Ga0.6875In0.3125As/Al0.1875Ga0.8125As0.375P0.625 heterostructure grown on GaAs0.875Sb0.125(001)
functional: ML-HSE06+SOC
remark: this method failed a lab check
barrier height for holes going from In0.3125Ga0.6875As to Al0.1875Ga0.8125As0.375P0.625: 0.29 eV

In0.125Al0.875As0.5P0.5/Al0.5625In0.4375As heterostructure grown on InP(110)
functional: ML-HSE06+SOC
remark: this method failed a lab check
barrier height for holes going from In0.125Al0.875As0.5P0.5 to In0.4375Al0.5625As: -0.18 eV

GaSb0.4375P0.5625/GaSb0.1875As0.8125 heterostructure grown on GaSb(001)
functional: ML-HSE06+SOC
remark: this method failed a lab check
barrier height for holes going from GaP0.5625Sb0.4375 to GaAs0.8125Sb0.1875: -0.01 eV

In0.9375Al0.0625As0.25P0.75/In0.25Al0.1875Ga0.5625Sb on InP(001)
functional: ML-HSE06+SOC
remark: this method failed a lab check
barrier height for holes going from In0.9375Al0.0625As0.25P0.75 to In0.25Al0.1875Ga0.5625Sb: -1.19 eV